Crystal; Symmetry; System; Functional; Remark; Result
Os(0001)–Ta2O5(111) (B-type pentoxide type) interface; -; -; ML-r2SCAN+rVV10 with HSE06 band edges; -; n-type Schottky barrier height 1.37 eV
Al3Sc(111)–ZrO2(101) (tetragonal zirconia structure) interface; -; -; ML-r2SCAN+rVV10 with HSE06 band edges; -; n-type Schottky barrier height 1.29 eV
Bi2Te2S in bilayer form; -; -; ML-r2SCAN+rVV10; this method failed a lab check; work of separation W_sep 0.289 J/m^2
CrCoAs2; P4/mmm; -; ML-r2SCAN, quasi-harmonic to first order; -; direction-averaged linear expansion coefficient αL(300 K) computed with the r2SCAN functional 13.4 ppm/K
bilayer MnS2; -; -; ML-r2SCAN+rVV10; this method failed a lab check; work of separation W_sep 0.301 J/m^2
amorphous La17Zr11.3Al9.4O62.3; -; -; ML-r2SCAN+rVV10; a learned potential made the glass; Young's modulus E 102 GPa
SnCr4CdS8; F-43m; Cd diffusing interstitially, path: the easiest; ML-r2SCAN on a learned potential's paths; -; barrier height for migration 0.38 eV
chalcopyrite CuInTe2(110)/rhombohedral MgPdF6(01-12); -; -; ML-r2SCAN+rVV10 with HSE06 band edges; -; hole barrier from CuInTe2 into MgPdF6 3.43 eV
NNi gate on a-Al2O3, interfacial oxygen 4.5 nm⁻²; -; -; ML-DFT (r2SCAN); a learned potential made the glass; unrelaxed W_sep 2.34 J/m^2
Bi2Al2O7; P21; -; ML-DFT (r2SCAN); -; electronic dielectric permittivity εel (r2SCAN meta-GGA) 5.23
In0.0625Ga0.9375As/Al0.25Ga0.75As0.5625Sb0.4375 on GaAs(001); -; -; ML-HSE06 with spin–orbit coupling; this method failed a lab check; hole barrier from In0.0625Ga0.9375As into Al0.25Ga0.75As0.5625Sb0.4375 -0.46 eV
ZnRb2H4; Pnma; (100) face, from the bulk band edges; ML-DFT (r2SCAN); -; ionization energy 4.38 eV
Fr3PdH5; P4/mbm; -; ML-DFT (r2SCAN); -; G-modulus 6.8 GPa
Au4Nb3; Immm; -; ML-DFT-PBEsol; -; bulk elastic modulus 200 GPa
Au3AgBa3; Imm2; -; ML-DFT (r2SCAN); -; formation energy per atom -0.68 eV atom⁻¹
NaW2O2Br6 in bilayer form; -; -; ML-r2SCAN+rVV10; this method failed a lab check; work of separation W_sep 0.242 J/m^2
CrNi3; I4/mmm; -; ML-DFT (r2SCAN); -; G-modulus 102 GPa
CaSrAsF; P1; (1-31) face, from the bulk band edges; ML-hybrid DFT (HSE06); -; ionization energy 3.59 eV
BeZn3Te4; P-43m; substitutional Mn on the Zn site (MnZn), in the growth that favours it most; ML-r2SCAN+rVV10 with HSE06 band edges; further charges may be stable; energy of defect formation with the Fermi level at the gap centre 0.03 eV
Ca0.5Pb0.5SnO3/K0.5Na0.5TaO3 on LaScO3(001); -; -; an ML model of a dielectric-dependent hybrid with spin–orbit coupling; this method failed a lab check; hole barrier from Ca0.5Pb0.5SnO3 into K0.5Na0.5TaO3 0.60 eV
amorphous Al33.6Ta4.6O61.8; -; -; ML-DFT (r2SCAN); a learned potential made the glass; low-frequency dielectric constant 9.8
MnMg2F6; P-31m; -; ML-DFT (r2SCAN); -; estimated energy band gap 4.24 eV
RhGe contact to Si(110); -; -; ML-DFT (r2SCAN); -; specific interface energy γi 0.17 J/m^2
amorphous Si51Al49 oxynitride with 40% N; -; -; ML-DFT (r2SCAN); a learned potential made the glass; estimated energy gap including band tails 3.42 eV